Q: What does ML-DFT-r2SCAN give for a neutral Pd vacancy in TbMg4Pd2 in P42/mnm (Pd-rich)?
A: The ΔE_f is 2.16 eV.

Q: What does ML-DFT-r2SCAN give for monoclinic AlLiN4Si2 in Pc?
A: The electron effective mass is 0.47 m_e.

Q: What does ML-r²SCAN+rVV10 with HSE06 band edges give for an YAs(110) (F-43m)/cubic Li2S(110) stack?
A: The valence band offset of the film with respect to the substrate is 1.70 eV.

Task: estimate the ML-DFT-HSE06 result for LaTm2FeO6 in Pna21 (remark: 4f levels left out).
Answer: predicted energy gap 3.97 eV

Q: What does ML-r²SCAN+rVV10 give for fcc Cu(100) on an InSe(0001) (P-6m2) substrate (remark: this method failed a lab check)?
A: The W_sep is 0.81 J/m^2.

Task: estimate the ML-DFT-HSE06 result for Hf3Mo4W2N12 in Cmcm.
Answer: predicted energy gap 0.15 eV

Q: What does ML-r²SCAN+rVV10 with HSE06 band edges give for hexagonal MoN(10-11) deposited on trigonal BaMg2As2(10-11) (remark: this method failed a lab check)?
A: The n-type barrier height is 0.32 eV.

Task: estimate the ML-r²SCAN+rVV10 result for bilayer FeRuSe4 (remark: this method failed a lab check).
Answer: work of separation W_sep 0.469 J/m^2

Task: estimate the ML-r²SCAN, quasi-harmonic to first order result for orthorhombic K2O3Ti in Cmcm.
Answer: α_V/3 at room temperature (r2SCAN) 18.7 ×10⁻⁶ K⁻¹

Task: estimate the ML-r²SCAN and r²SCAN+rVV10 result for triclinic As3CuK2Rh2S6 in P-1.
Answer: static dielectric constant κ 12.2

Task: estimate the ML-DFT-r2SCAN result for a ZrMo2/InP(001) Schottky contact.
Answer: interface energy E_int -0.45 J/m^2

Task: estimate the ML model of the study of a defect (r²SCAN, against HSE06's band edges) result for H in an interstitial position in cubic AlGa in P213 (remark: further charges may be stable).
Answer: defect formation energy (DFE) with E_F at the center of the band gap, under defect-favoring growth conditions 1.50 eV